the La0.5Tb0.5O1.09N0.27/SiGe3 interface was studied in ML-r2SCAN with hybrid band edges (remark: a learned potential made the glass; this method failed a lab check; 4f levels left out), where its conduction band discontinuity ΔE_c (positive if higher in La0.5Tb0.5O1.09N0.27) equals 1.62 eV.

A neutral magnesium vacancy (VMg) in Mg35Bi14Te3As (P4_2mc) (Mg-rich growth conditions) was studied in ML-r2SCAN+rVV10, where its formation enthalpy equals -0.20 eV.

Within ML-r2SCAN meta-GGA, AgMgGaS3 (Cm) is found to have a r2SCAN electronic dielectric constant of 5.21.

Within ML-r2SCAN meta-GGA, the IrBe–HfO2 interface (remark: a learned potential made the glass) is found to have an unrelaxed work of separation of 3.12 J/m^2.